Estimates from a network trained on simulations for real and hypothetical materials (not calculations)

Calculations on La2Nb2O7At2 (P1) with ML-r²SCAN yield an εs of 29.